Crystal; Symmetry; Case; Method; Remark; Result
orthorhombic Dy2Co2Hf; Cmmm, no. 65; neutral missing Hf atom, hafnium chemical potential at its upper limit; ML-r2SCAN; -; defect formation enthalpy ΔHf 2.66 eV
rhombohedral MnTiO3 (01-12)/MgIn2O4 (100) [Fd-3m] heterojunction, lattice match 2; -; -; ML-r2SCAN+rVV10 with HSE06 band edges; -; valence band offset Ev(MnTiO3) − Ev(MgIn2O4) 1.63 eV
NbIr on an InGaP2 (001) substrate; -; -; ML-r2SCAN; -; interfacial energy 0.52 J m⁻²
orthorhombic Sn2S3 (001) contacted by hexagonal Zr (0001); -; -; ML-r2SCAN+rVV10 with HSE06 band edges; this method failed a lab check; n-type barrier height 0.53 eV
orthorhombic BaSrSF2; Amm2, no. 38; -; ML-HSE06; -; predicted Eg 4.12 eV
Mo (110) in contact with N-ended Ta2N (11−21); -; -; ML-r2SCAN+rVV10; this method failed a lab check; ideal work of separation 3.83 J m⁻²
Zn0.52Al0.48O1.24 glass; -; -; ML-r2SCAN with HSE06's shift; "a learned potential made the glass; this method failed a lab check"; predicted optical band gap Eg from the Tauc plot 3.45 eV
orthorhombic Sr2PbTiO6; I222, no. 23; 300 K; ML-r2SCAN; -; lattice thermal conductivity κ_pure of isotopically pure material 2.10 W m-1 K-1
Ni2GeS4; P4/mmm; -; ML-r2SCAN+rVV10; -; bulk elastic modulus 69 GPa
orthorhombic Ba2Ag8S7; Pmn21, no. 31; missing Ag atom, under the most favorable growth conditions for the defect; ML-r2SCAN+rVV10 with HSE06 band edges; further charges may be stable; energy of defect formation with the Fermi level at the gap centre 0.05 eV
orthorhombic BaTeS3; Pnma, no. 62; substitutional F impurity at the S site, under the most favorable growth conditions for the defect; ML-r2SCAN+rVV10 with HSE06 band edges; further charges may be stable; energy of defect formation with the Fermi level at the gap centre 1.23 eV
IrSb; P63/mmc; (0001) surface; ML-r2SCAN; -; surface energy σ 1.39 J m⁻²